Machine-learning estimates, not calculations

[ML-predicted r2SCAN+rVV10] CuAl(001) [C2/m]/Sb2Te(0001) [P-3m1] stack: ideal work of separation = 1.13 J/m²
[ML-predicted r2SCAN+rVV10] Fd-3m LiGa(110) on P4/mmm TiAlN2(001) [rock salt (100)]: ideal work of separation = 1.51 J/m²
[ML-predicted r2SCAN+rVV10] Ta2Se(001) [P4/nmm]/ZrTe(10-10) [P-6m2] stack: ideal work of separation = 0.35 J/m²
[ML-predicted r2SCAN+rVV10] Zn2SiO4(11-20) [R-3]/Ge2As2Te5(0001) [P-3m1] stack: ideal work of separation = 0.45 J/m²
[ML-predicted r2SCAN+rVV10] TaRu(110) [P4/mmm]/CdS(10-10) [P63mc] stack (remark: this method failed a lab check: work of separation): ideal work of separation = 2 J/m²
[ML-predicted r2SCAN+rVV10] I4/m Hf5Te4(110) on Fd-3m Bi2Ir2O7(100): ideal work of separation = 2.98 J/m²
[ML-predicted r2SCAN+rVV10] NdZn(110) [Pm-3m]/HfO2(001) [P42/nmc] stack (remark: this method failed a lab check: work of separation): ideal work of separation = 1.67 J/m²
[ML-predicted r2SCAN+rVV10] TiIr3(111) [Pm-3m]/BeO(0001)B [P63mc] stack (remark: this method failed a lab check: work of separation): ideal work of separation = 1.96 J/m²
[ML-predicted r2SCAN+rVV10] Rh2S3(010) [Pbcn]/TaRuSb(110) [F-43m] stack: ideal work of separation = 2.95 J/m²
[ML-predicted r2SCAN+rVV10] Ag2F(01-11) [P-3m1]/Ti4O5(001) [I4/m] stack: ideal work of separation = 2.18 J/m²
[ML-predicted r2SCAN+rVV10] Ca(001) on CaZrO3(001) (orthorhombic perovskite structure) (remark: this method failed a lab check: a work of adhesion's change between two substrates): ideal work of separation = 1.06 J/m²
[ML-predicted r2SCAN+rVV10] Nb3Se4(10-10) [P63/m]/Hf3Si2(110) [P4/mbm] stack: ideal work of separation = 2.45 J/m²
[ML-predicted r2SCAN+rVV10] TiSb2(110) [I4/mcm]/InGaP2(100) [P-4m2] [zincblende (110)] stack (remark: this method failed a lab check: work of separation): ideal work of separation = 1.24 J/m²
[ML-predicted r2SCAN+rVV10] Co2Al9(101) [P21/c]/PdTe(0001) [P63/mmc] stack: ideal work of separation = 2.96 J/m²
[ML-predicted r2SCAN+rVV10] P-3m1 ZrS2(0001) on P21/c LaVO4(010): ideal work of separation = 0.27 J/m²
[ML-predicted r2SCAN+rVV10] ScGe2(010) [Cmcm]/ScTaO4(010) [P2/c] stack (remark: this method failed a lab check: work of separation): ideal work of separation = 1.09 J/m²
[ML-predicted r2SCAN+rVV10] LaCu2(0001) [P6/mmm]/Nb4AlC3(0001) [P63/mmc] stack: ideal work of separation = 3.58 J/m²
[ML-predicted r2SCAN+rVV10] Ag(001) on AlF3(01−12) (remark: this method failed a lab check: a work of adhesion's change between two substrates): ideal work of separation = 0.33 J/m²
[ML-predicted r2SCAN+rVV10] ZnGeP2(110) [I-42d]/LuNiSb(110) [F-43m] stack: ideal work of separation = 1.75 J/m²
[ML-predicted r2SCAN+rVV10] Fe4N(111) [Pm-3m]/BaI2(001) [Pnma] stack (remark: this method failed a lab check: work of separation): ideal work of separation = 0.82 J/m²
[ML-predicted r2SCAN+rVV10] Pt(100) [Fm-3m]/PtO2(010) [Pnnm] stack (remark: this method failed a lab check: work of separation): ideal work of separation = 2.62 J/m²
[ML-predicted r2SCAN+rVV10] RbHoSe2(10-11) [R-3m]/HfO2(10-1) [P21/c] stack: ideal work of separation = 0.9 J/m²
[ML-predicted r2SCAN+rVV10] SrTl(110) [Pm-3m]/Ta(110) [Im-3m] stack: ideal work of separation = 2.19 J/m²
[ML-predicted r2SCAN+rVV10] HfSi2(001) [Cmcm]/TaN(11-20) [P-62m] stack: ideal work of separation = 2.56 J/m²